# Values estimated by a neural network for known or invented materials

We ran ML-r²SCAN+rVV10 on F-43m BAs(110) on Ia-3 In2O3(100) (remark: this method failed a lab check) and found that its work of separation is 1.81 J/m².
When lanthanum yttrium scandium sulfide (La2YScS6) (space group P21/c) is calculated with ML-r²SCAN+rVV10, the mean lattice thermal conductivity with one isotope of each element at 300 K by the Boltzmann equation in r2SCAN is 1.76 W/(m K).
When melt-quenched amorphous Nb0.44Ag0.14Te0.28S0.14 is calculated with ML-r²SCAN with HSE06's shift (remark: a learned potential made the glass; this method failed a lab check), the predicted Tauc gap is 1.72 eV.
We ran ML-HSE06 with spin-orbit coupling on Nowotny–Juza lithium zinc nitride and found that its predicted band gap is 1.85 eV.
When MnN (manganese mononitride) (space group P4/mmm) is calculated with ML-r²SCAN+U, the shear modulus is 72 GPa.
When Sr migration by the interstitial mechanism in Sr3SnS (space group Pnma) (charge: 2, path: the easiest) is calculated with ML-HSE06 on a learned potential's paths, the migration barrier is 0.24 eV.
When Ba5SnBi2 intermetallic (space group Pnma) is calculated with an ML model of an optimally tuned hybrid with spin-orbit coupling, the predicted band gap is 0.65 eV.
We ran ML-r²SCAN0 on ytterbium samarium iron oxide (Yb3Sm3Fe2O12) (space group Cmcm) (remark: without LO-TO splitting) and found that its highest zone-center phonon is 698 cm-1.
We ran ML-DFT (r2SCAN) on CdAs4Pb7Se4 (space group Fmmm) and found that its bulk modulus is 55 GPa.
We ran ML-DFT (r2SCAN) on Sr in the Ni matrix (T = 850 K) and found that its free energy of segregation to grain boundaries is -2.16 eV.
We ran ML-r²SCAN+rVV10 on lutetium zirconium oxide (Lu2Zr2O7) (space group Fd-3m) and found that its electron effective mass is 0.66 m_e.
We ran ML-DFT (r2SCAN) on YNb2Mn9 intermetallic (space group Pnma) and found that its predicted band gap is 0.00 eV.
When the (010) surface of MgSiSbP (space group I212121) is calculated with ML-r²SCAN+rVV10, the surface energy is 0.78 J/m2.
When the (10-1) surface of BeAl2Se3S (space group P21/m) is calculated with ML-DFT (r2SCAN), the ionization potential is 6.25 eV.
We ran ML-DFT (r2SCAN) on the (011) surface of MnSO3·3H2O (space group P212121) and found that its surface energy is 0.34 J/m2.
We ran ML-r²SCAN+rVV10 on melt-quenched amorphous Ta0.77Ba0.16Ga0.07O2.19 (remark: a learned potential made the glass) and found that its density is 7.16 g/cm³.
When double perovskite LiSm2OsO6 is calculated with ML-r²SCAN and HSE06, the electronic permittivity is 4.61.
We ran ML-DFT (r2SCAN) on a (0001) slab of Sn3CO4 (space group R-3m) and found that its surface energy is 0.03 J/m2.
We ran ML-r²SCAN+U+rVV10 on InV(BF4)F2 (space group P1) and found that its bulk modulus is 16.6 GPa.
We ran ML-DFT (r2SCAN) on a single Au ↔ Yb site swap in YbAu3 intermetallic (space group Pm-3m) (charge: 0) and found that its energy to exchange two nearby atoms is 2.09 eV.
We ran ML-DFT (r2SCAN) on amorphous Ca64Ge33B3 (remark: a learned potential made the glass) and found that its formation energy is -0.32 eV/atom.
When a (010) slab of RbGeON (space group Pca21) is calculated with ML-DFT (r2SCAN), the ionization potential is 2.65 eV.
When ZnGe(SO4)3 (space group Cm) is calculated with ML-hybrid DFT (HSE06), the predicted band gap is 5.08 eV.
When melt-quenched amorphous silicon zirconium oxynitride (Zr/(Si+Zr) = 0.06, N/(N+O) = 0.33) is calculated with ML-DFT (r2SCAN) (remark: a learned potential made the glass), the static dielectric constant is 5.92.
When Fm-3m Ir2P(111)/Ibam SiSe2(110) is calculated with ML-r²SCAN+rVV10 with HSE06 band edges (remark: this method failed a lab check), the electron barrier is 0.66 eV.
When the (101) surface of HfCa2S4 (space group Pnma) is calculated with ML-r²SCAN+rVV10, the ionization potential is 5.27 eV.
When Zr2TiPdN (space group P4/mmm) is calculated with ML-DFT (r2SCAN), the plasma frequency is 3.43 eV.
When samarium gallium oxide (SmGaO3) (space group R-3c) is calculated with ML-DFT (r2SCAN), the mean lattice thermal conductivity with one isotope of each element at 300 K by the Boltzmann equation in r2SCAN is 3.02 W/(m K).
When the (001) surface of Ni5Pd (space group Pmmn) is calculated with ML-DFT (r2SCAN), the adsorption energy of F by r2SCAN is -0.54 eV.
When an isolated In impurity in body-centered cubic elemental magnesium is calculated with ML-DFT (r2SCAN), the heat of solution from its element is -0.27 eV.
When melt-quenched amorphous boron-carbon-hydrogen (31 at.% B, 62 at.% C and 7 at.% H, mass density 2.493 g cm⁻³) is calculated with ML-r²SCAN+rVV10 (remark: a learned potential made the glass), the formation energy is 0.43 eV/atom.
We ran ML-DFT (r2SCAN) on C8H12Cl4N4Sn (space group P21/c) and found that its electronic permittivity by r2SCAN is 2.82.